Values estimated by a neural network for known or invented materials (not calculations).

According to ML-r2SCAN with hybrid band edges, amorphous Al0.9Si0.1O0.94N0.4 on Ge (remark: a learned potential made the glass; this method failed a lab check) has a ΔEc (barrier for electrons) of 2.47 eV.

According to ML-r2SCAN+U, KBa8Cu3(AsO4)7(SO4) (space group No. 1) has a shear modulus of 20.9 GPa.

According to ML-r2SCAN with HSE06's shift, 31.6B2O3-49.6TiO2-18.8Sc2O3 glass (mol%) (remark: a learned potential made the glass; this method failed a lab check) has an estimated Tauc gap of 4.34 eV.

According to ML-r2SCAN+rVV10, 71HfO2-23.2La2O3-5.8Y2O3 glass (mol%) (remark: a learned potential made the glass) has a modulus of elasticity in tension of 112 GPa.

At the ML-HSE level, a Ti substitutional on Sr (TiSr) in RbSrNbS4 (space group No. 11) (remark: further charges may be stable) shows a (0/1−) CTL above the VBM of 3.18 eV.

According to ML-r²SCAN, the (10-1) surface plane of Y4Cu7O16 (space group No. 2) (from the bulk band edges) has an IP of 5.71 eV.

According to ML-r2SCAN on a learned potential's paths, N vacancy (V_{N}) diffusion in Hf6C2N5 (space group No. 164) (path: the easiest) has a diffusion energy barrier of 2.89 eV.

According to ML-r2SCAN+rVV10 with HSE06 band edges, Cu(001) on polar orthorhombic hafnia-structured ZrO2(110) has a Schottky barrier Φn of 2.14 eV.

At the ML-r2SCAN with HSE06 band edges level, VP4 on top of AlGaSb2(001) (remark: this method failed a lab check) shows a Schottky barrier Φn of 0.54 eV.

According to ML-r²SCAN, Y3RhIr2 (space group No. 65) has a shear modulus of 42.1 GPa.

According to ML-r²SCAN, MgSe (magnesium selenide) (space group No. 186) (at 300 K) has a lattice contribution to thermal conductivity in the isotopically pure limit of 25.8 W m-1 K-1.

According to ML-r²SCAN, the (310) surface plane of Ga12Sn5Ge4Sb15 (space group No. 87) has a specific surface energy of 0.55 J/m^2.